According to ML-r²SCAN, the (110) surface of SrBeSiO4 (P4122) has an ionization energy of 5.5 eV.
According to ML-r²SCAN+rVV10, 76Ta₂O₅·24Lu₂O₃ glass (remark: a learned potential made the glass) has a ΔE_form of -3.2 eV per atom.
According to ML-r²SCAN+rVV10, C6H6CuIN2O (P21/c) has a hole eff. mass of 5 m_0.
According to ML-r²SCAN+rVV10 with HSE06 band edges, a vacancy on the Hg sublattice in SrHg₂S₃ (strontium mercury sulfide) (#44) (under the most favorable growth conditions for the defect) (remark: further charges may be stable) has a formation energy with the Fermi level at midgap of 1.5 eV.
At the ML-r²SCAN level, CaMg2F6 (P-31m) shows a bulk modulus B of 83 GPa.
At the ML-r²SCAN level, FrNpMoO₆ (francium neptunium molybdenum oxide) (#12) shows a predicted bandgap of 0.8 eV.
According to ML-r²SCAN+U, Ni₃MoO₆ (nickel molybdenum oxide) (#215) has a hole eff. mass of 4 m_0.
According to ML-r²SCAN, an intermetallic OsBeSn(112) slab (#129) has an electron work function of 4.7 eV.
At the ML-r²SCAN+rVV10 level, 65SnO₂·17.8Ga₂O₃·9.6Al₂O₃·7.6ZnO glass (remark: a learned potential made the glass) shows a gravimetric density of 5.9 g cm⁻³.
According to ML-r²SCAN+D3, Ge₃₅Sb₁₅Te₂₂Se₂₈ glass (remark: a learned potential made the glass) has an energy of formation per atom of 0.0 eV per atom.
At the ML-r²SCAN level, BaCaNi₂₄B₆C₆ (#129) shows a ħω_p of 2.4 eV.
According to ML-r²SCAN, the YNi₃/Si (001) interface has an interface energy of -0.5 J/m2.
According to ML-r²SCAN with HSE06's shift, amorphous Sc54Sb46 oxide (remark: a learned potential made the glass; this method failed a lab check) has a predicted Tauc gap of 4.0 eV.
According to ML-HSE06 + spin-orbit coupling, a GaSb/InₓGa₁₋ₓAs (x = 0.75) heterostructure on a (001) ZnS₀.₃₁₂₅Te₀.₆₈₇₅ substrate (remark: this method failed a lab check) has a CBM of In₀.₇₅Ga₀.₂₅As relative to GaSb of -1.0 eV.
According to ML-HSE, an Y-for-Hg substitution in Na₂HgGeS₄ (#121) (remark: further charges may be stable) has an E(+1/0) - E_VBM of 2.3 eV.
At the ML-r²SCAN level, a Tc₃Ni gate electrode on HfO₂ (remark: a learned potential made the glass; this method failed a lab check) shows a WF_eff of 4.2 eV.